Neural-network predictions for real and hypothetical materials:

ThBi2Li8O10 (C2/m) by ML-DFT (r2SCAN) -> elastic constant (C13) 48 GPa
LiVO5P (P2_1/c) by ML-r2SCAN+U -> elastic constant (C13) 62 GPa
CaGeMgSi (R3m) by ML-r2SCAN+rVV10 -> elastic constant (C13) 25 GPa
IrSeO3 (P31m) by ML-r2SCAN+rVV10 -> elastic constant (C13) 25 GPa